Surrogate-model predictions

Formula  Space group  Case  Method  Result
Hf0.5Zr0.5O2 in hafnia's polar orthorhombic form, with Hf and Zr in alternate (001) planes  -  S_O-Y_Hf complex  ML-predicted HSE06  pair binding energy at total charge -1 0.07 eV
Cu2O  Pn-3m  Ag-on-Cu substitution paired with the Y_Cu substitutional defect at nearest-neighbour distance  ML-HSE06  binding energy of the complex formed via Ag_Cu(0) + Y_Cu(+1) → Ag_Cu–Y_Cu(+1) 0.21 eV
zinc-blende GaP  -  interstitial Co next to interstitial Ni  ML-estimated HSE06  binding energy at E_F = mid-gap 0.27 eV
cubic Sc2O3  -  Zr on the Sc sublattice and the Li_Sc substitutional defect side by side  ML-estimated HSE06  neutral complex dissociation energy 4.53 eV